# Estimates from a network trained on simulations for possibly hypothetical materials (not first-principles results)

Within ML-r2SCAN+rVV10, amorphous Ti67Pb33 oxide (remark: a learned potential made the glass) is found to have a density ρ of 5.74 g/cc.
a-Ge₀.₈Se₀.₁₆In₀.₀₄ was studied in ML-r2SCAN+rVV10 (remark: a learned potential made the glass), where its density ρ equals 5.22 g/cc.
Within ML-r2SCAN+rVV10, a-Ge₀.₄₆Se₀.₂₉Pb₀.₂₅ (remark: a learned potential made the glass) is found to have a density ρ of 6.15 g/cc.
Within ML-r2SCAN+rVV10, amorphous Sc79Co21 oxide (remark: a learned potential made the glass) is found to have a density ρ of 4.16 g/cc.